Estimated by a model fitted to DFT

crystal; functional; remark; work of separation W_sep [J/m^2]
cubic Li(100) on top of hexagonal Hf3Al3C5(0001); ML-predicted r2SCAN+rVV10; -; 1.67
P4/mmm CoPt(100) on Pnma TiB(210); ML-predicted r2SCAN+rVV10; -; 4.69
hexagonal Be(0001) on top of tetragonal TiGa3(001); ML-predicted r2SCAN+rVV10; -; 3.16
I4/mcm Hf2Si(101) on Fm-3m Co(110); ML-predicted r2SCAN+rVV10; -; 4.06
cubic Mo(100) on top of cubic HfPdSn(100); ML-predicted r2SCAN+rVV10; this method failed a lab check: work of separation; 4.77
RuAl(110)/OsB2(110) interface; ML-predicted r2SCAN+rVV10; this method has passed no lab check, and failed one on pairs that react; 4.34
tetragonal GeO2(100) on top of tetragonal KGa3(112); ML-predicted r2SCAN+rVV10; -; 0.74
hexagonal WN(10-10) on top of orthorhombic PtGe2(101); ML-predicted r2SCAN+rVV10; -; 1.3
hexagonal ZrNi3(10-11) on top of tetragonal CaMoO4(101); ML-predicted r2SCAN+rVV10; this method failed a lab check: work of separation; 2.02
Im-3m Na(110) on Pm-3n Nb3Au(110); ML-predicted r2SCAN+rVV10; -; 1.39
hexagonal Cd(0001) on top of tetragonal Zr2Si(101); ML-predicted r2SCAN+rVV10; -; 2.12
rhombohedral CaCN2(01-12) on top of orthorhombic MgGeN2(010); ML-predicted r2SCAN+rVV10; -; 0.93
orthorhombic InS(010) on top of rhombohedral NaLuS2(0001); ML-predicted r2SCAN+rVV10; -; 0.46
P-3m1 ZrTe2(0001) on Fm-3m Rb2O(111); ML-predicted r2SCAN+rVV10; this method failed a lab check: work of separation; 0.46
cubic HfC(100) on top of cubic K3OI(100); ML-predicted r2SCAN+rVV10; this method failed a lab check: work of separation; 1
cubic TaN(100) on top of cubic KH(100); ML-predicted r2SCAN+rVV10; this method failed a lab check: work of separation; 0.75
cubic CdSe(100) on top of cubic GeTe(100); ML-predicted r2SCAN+rVV10; -; 0.63
tetragonal HfH2(101) on top of tetragonal BaWO4(101); ML-predicted r2SCAN+rVV10; this method failed a lab check: work of separation; 0.68
Fm-3m PtIn2(111) on F-43m GaP(100); ML-predicted r2SCAN+rVV10; this method failed a lab check: work of separation; 1.35
I4/mmm OsAl2(001) on R-3m SmSI(0001); ML-predicted r2SCAN+rVV10; -; 0.42
cubic Sr3BiN(110) on top of cubic Gd2O3(110); ML-predicted r2SCAN+rVV10; -; 1.48
P63/mmc Sr(10-11) on Pbam Ti9Se2(010); ML-predicted r2SCAN+rVV10; -; 1.4
Co(0001)/Ti-terminated CaTiO3(010) interface; ML-predicted r2SCAN+rVV10; this method failed a lab check: a work of adhesion's change between two substrates; 1.63
I4/m Ba2CaWO6(112) on Pm-3m CsBr(110); ML-predicted r2SCAN+rVV10; -; 0.71
Ga(010)/MgF2(101) interface; ML-predicted r2SCAN+rVV10; this method failed a lab check: a work of adhesion's change between two substrates; 0.4
cubic TbMg(100) on top of hexagonal YCo5(10-10); ML-predicted r2SCAN+rVV10; -; 3.54
hexagonal Mg(0001) on top of rhombohedral Ba3As2O8(0001); ML-predicted r2SCAN+rVV10; this method failed a lab check: work of separation; 0.35
hexagonal YSi2(11-20) on top of hexagonal Zn(10-10); ML-predicted r2SCAN+rVV10; -; 1.27
cubic Ag(100) on top of hexagonal Hf2S(0001); ML-predicted r2SCAN+rVV10; -; 3.28
rhombohedral Bi3Se4(0001) on top of hexagonal Pt2B(0001); ML-predicted r2SCAN+rVV10; -; 1.47
orthorhombic Cr3C2(001) on top of tetragonal HgI2(001); ML-predicted r2SCAN+rVV10; this method failed a lab check: work of separation; 1.64
hexagonal NiSb(10-10) on top of cubic PaIr3(111); ML-predicted r2SCAN+rVV10; -; 2.48